# Predictions of a model fitted to DFT for real and hypothetical materials (not simulated directly)

Within ML-r2SCAN, Cu2RbBr3 [#63] is found to have an ion-clamped dielectric constant (r²SCAN) of 3.68.

FeTe2O5Cl [#14] was studied in ML-HSE06, where its optical permittivity ε_opt equals 4.38.

CuSiO3 [#14] was studied in ML-r2SCAN and HSE06, where its optical permittivity ε_opt equals 3.23.

Within ML-r2SCAN, CsBe4P3 [P4/mmm] is found to have an ion-clamped dielectric constant (r²SCAN) of 7.33.

AgRbSeO4 [#173] was studied in ML-r2SCAN, where its optical permittivity ε_opt equals 2.83.

Within ML-HSE06, Ba5MgO6 [C2/m] is found to have an optical permittivity ε_opt of 3.80.

Within ML-HSE06, GaMgON [#12] is found to have an optical permittivity ε_opt of 3.90.

Zn4BaS5 [#156] was studied in ML-r2SCAN, where its ion-clamped dielectric constant (r²SCAN) equals 5.42.

Within ML-HSE06, CdSnO4H2 [#12] is found to have an optical permittivity ε_opt of 3.35.

orthorhombic CrYO3 was studied in ML-HSE06, where its optical permittivity ε_opt equals 4.63.

La2I2Br [C2/m] was studied in ML-r2SCAN and HSE06, where its optical permittivity ε_opt equals 7.46.

Within ML-r2SCAN, TiZrSr2O6 [#8] is found to have an optical permittivity ε_opt of 4.73.

Within ML-r2SCAN, TaNa3O4 [#13] is found to have an ion-clamped dielectric constant (r²SCAN) of 3.13.

Within ML-HSE06, Ba2CaMoO6 [P21/c] is found to have an optical permittivity ε_opt of 4.23.

Within ML-r2SCAN, Ba3O7Te2 [#15] is found to have an optical permittivity ε_opt of 3.70.

Within ML-HSE06, NaZn4Sb3O12 [R3] is found to have an optical permittivity ε_opt of 3.71.

BiCuTe2 [Pnma] was studied in ML-r2SCAN, where its optical permittivity ε_opt equals 20.3.

Ba3Sb2O6 [#167] was studied in ML-HSE06, where its optical permittivity ε_opt equals 3.87.

Within ML-r2SCANh, Al2Ti3O9 [P21/m] is found to have an optical permittivity ε_opt of 4.33.

Within ML-HSE06, K2Zn(H2As2Si7)2·2H2O [#2] is found to have an optical permittivity ε_opt of 5.49.

NaNiCrP2O8 [#8] was studied in ML-r2SCAN and HSE06, where its optical permittivity ε_opt equals 3.06.

Rb3P6N11 [#213] was studied in ML-r2SCAN, where its ion-clamped dielectric constant (r²SCAN) equals 3.49.

Cd2CaSb2 [#164] was studied in ML-HSE06, where its optical permittivity ε_opt equals 12.5.

Within ML-HSE06, ScY3La4Te4O8 [#36] is found to have an optical permittivity ε_opt of 5.84.

NaLaSe2 [R-3m] was studied in ML-r2SCAN, where its optical permittivity ε_opt equals 5.36.

Within ML-r2SCAN and r2SCAN+rVV10, Fr2PoBr6 [Fm-3m] is found to have an optical permittivity ε_opt of 3.84.

Within ML-r2SCAN, PaBiBa2O6 [#146] is found to have an ion-clamped dielectric constant (r²SCAN) of 4.61.

Ba2La2Cu2Ti2O11 [P4/mmm] was studied in ML-r2SCAN and HSE06, where its optical permittivity ε_opt equals 5.08.

Within ML-r2SCAN+U and HSE06, Ga3MnO6 [#167] is found to have an optical permittivity ε_opt of 4.33.

Bi2DyO4Cl [#123] was studied in ML-r2SCANh, where its optical permittivity ε_opt equals 4.88.

MoDyB4 [#55] was studied in ML-HSE06, where its optical permittivity ε_opt equals 26.5.

Ga5Al15As16P4 [#167] was studied in ML-r2SCAN, where its ion-clamped dielectric constant (r²SCAN) equals 8.8.